Estimates from a network trained on simulations for known or invented materials:

According to ML-r²SCAN, orthorhombic S<sub>4</sub>SiTlVZn<sub>2</sub> (C222, no. 21) has a Young's modulus E of 55 GPa. According to ML-r²SCAN, tetragonal B<sub>2</sub>Ru<sub>2</sub>Se<sub>10</sub>TaTm<sub>2</sub> (P4/mmm, no. 123) has a Young's modulus E of 108 GPa.